A fitted model's guesses for known or invented materials

Cs2RbGaO3 [C2/m], (10-1) facet, from the bulk band edges; ML-DFT-HSE06; ionisation energy 3.52 eV
meyerhofferite (CaB3O3(OH)5·H2O), (001) facet, from the bulk band edges; ML-r²SCAN+rVV10; ionisation energy 7.02 eV
SrMgAs3O2N5 [P21/c], (10-2) surface, from the bulk band edges; ML-DFT-r2SCAN; ionisation energy 5.87 eV
Mg3Sb2Se6 [C2/m], (22-1) facet, from the bulk band edges; ML-DFT-HSE06; ionisation energy 4.77 eV
V2IrO4 [Pnma], (100) facet, from the bulk band edges; ML-DFT-HSE06; ionisation energy 4.72 eV
Gd6WO12 [R-3], (11-20) facet, from the bulk band edges; ML-DFT-r2SCAN; ionisation energy 4.07 eV
SnSb4Se7 [P-3m1], (10-10) facet, from the bulk band edges; ML-DFT-HSE06; ionisation energy 4.68 eV
BaLaSe2O2 [P1], (-132) facet, from the bulk band edges; ML-r²SCAN+rVV10; ionisation energy 4.43 eV
Sr6Ta2As3P3O2 [Pnma], (211) facet, from the bulk band edges; ML-DFT-r2SCAN; ionisation energy 3.70 eV
Ba2MgTeO6 [Fm-3m], (110) facet, from the bulk band edges; ML-DFT-HSE06; ionisation energy 7.32 eV
CuNi(SO4)2 [P2_1/c], (100) facet, from the bulk band edges; ML-r²SCAN+U; ionisation energy 8.53 eV
Ga2FeWO6 [C2/c], (001) facet, from the bulk band edges; ML-r²SCAN+U; ionisation energy 5.10 eV
MgInVCl6 [P312], (11-20) surface, from the bulk band edges; ML-DFT-r2SCAN; ionisation energy 6.10 eV
LaAlO3 [P6_3/mmc], (0001) facet, from the bulk band edges; ML-DFT-HSE06; ionisation energy 6.64 eV
Cd2TeSe [I-42d], (114) surface, from the bulk band edges; ML-DFT-HSE06; ionisation energy 5.95 eV
LaMnAsO6 [P2_1], (11-2) facet, from the bulk band edges; ML-DFT-HSE06; ionisation energy 7.84 eV